Values estimated by a neural network for real and hypothetical materials (not simulated directly)

Task: estimate the ML-r2SCAN result for C₃Sc₄ (Cmmm).
Answer: unscreened free-carrier plasma energy ħω_p 1.63 eV